Estimated by a model fitted to DFT

We ran ML-r²SCAN+rVV10 on cubic PbTiO$_{3}$(110) with a WN(10$\bar{1}$0) overlayer (remark: this method failed a lab check: work of separation) and found that its work of separation is 0.94 J/m².
When TeO$_{3}$(0001) with a SeO$_{2}$(100) overlayer is calculated with ML-r²SCAN+rVV10, the work of separation is 0.82 J/m².
We ran ML-r²SCAN+rVV10 on R-3m PdCoO2(01-12) on Imma Zn2SnO4(100) [spinel (110)] (remark: this method failed a lab check: work of separation) and found that its work of separation is 1.43 J/m².
When Ag(110) with a Nb$_{3}$Si$_{2}$(110) overlayer is calculated with ML-r²SCAN+rVV10, the work of separation is 2.72 J/m².
We ran ML-r²SCAN+rVV10 on Sr$_{2}$B$_{2}$O$_{5}$(101) with a CdF$_{2}$(110) overlayer and found that its work of separation is 1.08 J/m².
We ran ML-r²SCAN+rVV10 on ZnSe(110) with a Cu$_{15}$Si$_{4}$(110) overlayer (remark: this method failed a lab check: work of separation) and found that its work of separation is 1.06 J/m².
We ran ML-r²SCAN+rVV10 on cubic HfO$_{2}$(111) with a Ba$_{2}$ZrO$_{4}$(001) overlayer and found that its work of separation is 0.61 J/m².
When YH$_{2}$(110) with a LuIr$_{2}$(110) overlayer is calculated with ML-r²SCAN+rVV10, the work of separation is 3.25 J/m².
We ran ML-r²SCAN+rVV10 on Pm-3m Ni3Si(100) on Cmcm Hf3AlN(010) and found that its work of separation is 5.13 J/m².
When Cu$_{3}$TaS$_{4}$(110) with a LiZn(110) overlayer is calculated with ML-r²SCAN+rVV10 (remark: this method failed a lab check: work of separation), the work of separation is 1.18 J/m².
We ran ML-r²SCAN+rVV10 on WB$_{2}$(0001) with a TiSi$_{2}$(010) [Cmcm] overlayer and found that its work of separation is 5.29 J/m².
We ran ML-r²SCAN+rVV10 on Fm-3m PtIn2(111) on Pnma SrRuO3(010) and found that its work of separation is 1.78 J/m².